Approximate values: calculated results with some random noise added.

In the approximate HSE06 description of a sulfur substitutional on oxygen paired with interstitial lithium (S_O–Li_i) in monoclinic hafnium oxide (P2_1/c, no. 14) (remark: S_O–Li_i(+5) may not be converged; a level of S_O–Li_i may be missing), the Ec − ε(+5/+3) is 4.34 eV.
For reference, the approximate r2SCAN segregation energy from bulk Si0.5Ge0.5 for interstitial lithium at the interface of Si0.5Ge0.5 grown on (001)-oriented silicon (1.69×10¹⁴ cm⁻²) (remark: the alloy is an ordered stand-in) is 0.05 eV.
Going by approximate r2SCAN, the segregation energy from bulk Si0.75Ge0.25 for Sb in place of Ge or Si at the interface of Si0.75Ge0.25 on Si(110) (1.19×10¹⁴ per cm²) (remark: the alloy is an ordered stand-in) should be about 0.00 eV.
For vacancy-assisted diffusion of substitutional copper on silver sites in fcc silver (Fm-3m, no. 225), the diffusion activation energy Q at the approximate r2SCAN level of theory is about 1.9 eV.
Approximate HSE06 segregation energy from bulk GaAs for In_Al or In_Ga at the Al0.25Ga0.75As/GaAs(001) interface (1.56×10¹⁴ cm⁻²): -0.1 eV.
